# Output of a DFT surrogate for materials that may not exist (not calculations)

Calculations on trigonal TbAl₂Ge₂ (P3̄m1) with ML-r2SCAN yield a ρ(300 K) of 17.6 μΩ cm.
With ML-r2SCAN, we obtain for a largely disordered ZnMo electrode on a-HfO₂ (remark: a learned potential made the glass; this method failed a lab check) a Φ_m,eff of 3.93 eV.
Calculations on the (100) surface of ReZnAl2 (I4/mmm) with ML-r2SCAN yield a vacuum work function of 4.55 eV.
Calculations on Ba2Nb2GaH12F3 (Ibam) with ML-r2SCAN yield a formation energy per atom of -1.00 eV/atom.
Calculations on a phosphorus vacancy defect (Vac(P)) in rhombohedral ordered In₀.₅Al₀.₅P (R3m) with ML-HSE06 (remark: further charges may be stable) yield a transition level ε(0/1+) measured from the VBM of 1.16 eV.
Calculations on tetragonal Ca₄La₂In₂Ni₆O₉ (I4mm) with ML-r2SCAN yield a bulk modulus of 113 GPa.
With ML-r2SCAN, we obtain for Li5SbS5 (C2/m) an elastic shear modulus of 30.6 GPa.
Calculations on orthorhombic Ba₃Mn₂O₇ (110) (Cmc2₁) (from the bulk band edges) with ML-HSE06 yield an ionization potential (IP) of 5.27 eV.